| Crystal | Symmetry | Functional | Shear modulus μ [GPa] |
|---|---|---|---|
| VYAuO4 | Cmcm | ML-r²SCAN | 35 |
| GaNaSi2Sb4 | I-4 | ML-r²SCAN | 14 |
| KHS2O7 (potassium hydrogen disulfate) | P21/c | ML-r2SCAN+rVV10 | 10 |
| Si3Ta | Pm-3m | ML-r²SCAN | 78 |
| HgY3C | Pm-3m | ML-r²SCAN | 54 |
| HfTiPb2 | I4/mmm | ML-r²SCAN | 37 |
| Ca3Si2S6(SH)2·2H2O | Cc | ML-r2SCAN+rVV10 | 15 |
| Co3Rb2Br8 | C2/m | ML-r2SCAN+U | 7 |